However they are worded, all statements below give machine-learned estimates of the named method's results, not calculations or measurements. Some random noise has been added.

The segregation energy (minimum dopant energy over interface sites minus its energy within the semiconductor) for the Na_i defect at the plane of contact between Gd3Si5 and Ge(111) (remark: an idealized interface), according to ML-estimated r2SCAN, is -0.42 eV.
At the ML-estimated r2SCAN level, the minimum segregation energy (interface minus semiconductor interior, at the most favourable site) for Sb at a site normally held by Si sitting between the amorphous Ta0.7Ga0.3O2.2 film and the Si(001) surface (remark: an idealized interface; a learned potential made the glass) is about -0.6 eV.
For YC2 on Si(110) with the Sn_Si substitutional defect at the interface (remark: an idealized interface), the ML-estimated r2SCAN energy of segregation (dopant at the optimal interface site minus dopant in the semiconductor) is -0.6 eV.
Note that the ML-estimated r2SCAN segregation energy (negative when the best interface site is more stable than a site inside the semiconductor) for one W atom in an interstitial position at the Ge(111) face beneath a layer of TaGe2 (remark: an idealized interface) is -4.1 eV.
For reference, the ML-estimated HSE06 neutral-state binding energy for a defect pair in SnO (P4/nmm) with a single La atom replacing Sn next to the Co-on-Sn substitution is about 0.3 eV.
Checked the ML-estimated r2SCAN interfacial segregation energy for As at a site normally held by Ge where Tl (hcp) meets Ge(111) (remark: an idealized interface) and got -1.05 eV.
Entry for a single Pt adatom with one H atom adsorbed on the sheet as its nearest neighbour in monolayer WSe2: ML-estimated HSE06 neutral-pair binding energy = 2.2 eV.
The ML-estimated r2SCAN value of the relaxed work of separation (impurity left on the energetically preferred surface) for the Pd(111)/tetragonal zirconia-type ZrO2(101) interface with B at a coverage of 3/4 ML (remark: not checked against measurements) is 1.51 J/m2.
For Be occupying one Si site at the interface that Si3Ge(001) forms with amorphous Ga2O3 (remark: an idealized interface; a learned potential made the glass), we find the ML-estimated r2SCAN best-site segregation energy to be -0.9 eV.
Within the ML-estimated HSE06 approximation, the pair binding energy (energy of the isolated neutral defects minus that of the neutral pair) for zinc-blende GaSb with the Li-on-Ga substitution sitting right next to the Be-on-Ga substitution takes the value 0.58 eV.
